{"formula": "LuSO3Cl", "sg": "Pnma", "xc": "ML-DFT-r2SCAN", "widest phonon gap [cm-1]": 226}
{"formula": "Ga2Pd5Si", "sg": "Pbam", "xc": "ML-DFT-r2SCAN", "density [g/cm³]": 10.0}